Properties predicted by machine learning for real and hypothetical materials (not simulated directly)

crystal & symmetry & theory & remark & result \\
\hline
BaIr$_3$Si$_2$ & P6/mmm & ML-r²SCAN & - & incompressibility 183 GPa \\
Y2Ta9Nb3Ge2 & I4/mmm & ML-r²SCAN & - & shear modulus G 51 GPa \\
Fm$\bar{3}$m HfO$_2$(110) with an I4$_1$/amd SrCu$_2$O$_2$(100) overlayer & - & ML-r2SCAN+rVV10 with HSE06 band edges & - & valence band offset of SrCu$_2$O$_2$ with respect to HfO$_2$ 1.5 eV \\
YHfCdAsS$_3$ & P$\bar{3}$1m & ML-r²SCAN & - & predicted band gap 0.4 eV \\
LaBaZr$_4$B$_4$ & P4/mmm & ML-r2SCAN, quasi-harmonic to first order & - & average linear CTE at 300 K (r2SCAN) 8 ppm/K \\
PbScRbI$_6$ & P312 & ML-r2SCAN+rVV10 & - & m$_h$ 4 mₑ \\
P2$_1$3 PtAl(111) contact to F$\bar{4}$3m ZnS(110) & - & ML-r2SCAN+rVV10 with HSE06 band edges & this method failed a lab check & Schottky barrier Φ$_n$ 1.6 eV \\
I4/mmm Sr2ZnN2(110) on I-42m Cu2WS4(001) & - & ML-r2SCAN+rVV10 with HSE06 band edges & - & valence band offset of Sr$_2$ZnN$_2$ with respect to Cu$_2$WS$_4$ 1.4 eV \\